Estimates for ideal, clean interfaces

{"formula": "P63/mmc GaSe(0001) on Fm-3m NaI(100)", "xc": "ML-estimated r2SCAN+rVV10", "work of separation [J/m²]": 0.2}
{"formula": "Ru(0001)/BN(0001) (layered boron nitride type) interface", "xc": "ML-estimated r2SCAN+rVV10", "remark": "this method failed its lab check", "work of separation [J/m²]": 0.6}
{"formula": "Pm-3m ScPt(110)/C2/c LuNbO4(110)", "xc": "ML-estimated r2SCAN+rVV10", "remark": "this method failed a lab check: work of separation", "work of separation [J/m²]": 1.8}
{"formula": "Fd-3m HfMo2(111) on Pm-3m TiIr3(100)", "xc": "ML-estimated r2SCAN+rVV10", "work of separation [J/m²]": 6.2}